Estimates for ideal, clean interfaces

Fm-3m ThGe(100) on Pnnm CuSe2(010) | ML-estimated r2SCAN+rVV10 | ideal work of separation (W_sep) 1.8 J m⁻²